Estimated by a model fitted to DFT

When Ti2AlN(0001) covered by LuRh2(111) is calculated with ML-r2SCAN+rVV10, the ideal work of separation is 5.6 J m⁻².